Estimates for ideal, clean interfaces

Calculations on NbN(100) (Fm$\bar{3}$m)/Ge$_{2}$Sb$_{2}$Te$_{5}$(0001) (P$\bar{3}$m1) with ML-r²SCAN+rVV10 (remark: this method failed a lab check: work of separation) yield a W$_{sep}$ of 0.82 J/m^2.